All values below are estimates from a machine-learned model of what the named method would give, not calculations or measurements. Some random noise has been added.

The entry for a monovacancy with one Ge and two S substituted in its first shell in Si-I records the ML-predicted DFT-HSE06 total binding energy (energy released on assembling the neutral cluster from isolated neutral defects) as 5.98 eV.
In ML-predicted DFT-r2SCAN, the interfacial segregation energy (energy at the preferred interface site, taking the semiconductor interior as zero) associated with an interface between a-Zr0.9Y0.1O1.95 and Si(100) containing an interstitial Mo atom (remark: an idealized interface; a learned potential made the glass) is 0.1 eV.
As for a vacant site bordered by four Te in substitutional positions in diamond cubic silicon after capturing one S atom in an interstitial position, the neutral-interstitial binding energy with ML-predicted DFT-HSE06 comes out at 0.7 eV.
According to ML-predicted DFT-r2SCAN, the segregation energy (final minus initial energy as the dopant leaves the semiconductor interior for the best interface site) for interstitial Hf at the SiGe(110) face beneath a layer of NiSi (MnP type) (remark: an idealized interface) equals -3.0 eV.
With exchange and correlation described by ML-predicted DFT-HSE06, the pair binding energy (> 0 is attractive) for neutral pair from neutral constituents for the P_S-Nᵢ complex in tungstenite (tungsten(IV) sulfide) (P6₃/mmc) is 1.7 eV.
At the ML-predicted r2SCAN+rVV10 level, the work of separation (relaxed, with the impurity staying on whichever surface gives the lower energy) for Au(111) deposited over Cl at a coverage of 0.43 ML on Pt-terminated PtCoO2(0001) (remark: this method has passed no lab check, and failed one on pairs that react) is 0.44 J/m2.
ML-predicted DFT-r2SCAN work of separation (relaxed separated slabs minus the joined interface, per unit area, with the impurity on its preferred side) for Au(001) on NaCl(110) with 9.1 atoms of Mn per square nanometre trapped beneath the film (remark: not checked against measurements): about 0.36 J/m2.
In ML-predicted DFT-HSE06, the binding energy (positive if they attract) (between neutral defects) associated with the tungsten-silver pair (W_Ge–Ag_i) in diamond-cubic Ge is 1.2 eV.
Based on ML-predicted DFT-HSE06, the pair binding energy for neutral defects (positive if bound) for the tellurium-scandium pair (Te_N–Sc_Al) in 2H-aluminum nitride is estimated at 0.7 eV.
The ML-predicted DFT-HSE06 value of the complex binding energy (energy released on pairing) for neutral pair from neutral constituents for nitrogen-site bismuth adjacent to vanadium at an interstitial site in BN (F4̄3m, #216) is 0.4 eV.
